Estimates, from a fitted model

Regarding YSeAl<sub>11</sub> (I4/mmm, No. 139), its ML-estimated lattice thermal conductivity is 3.45 W/(m K).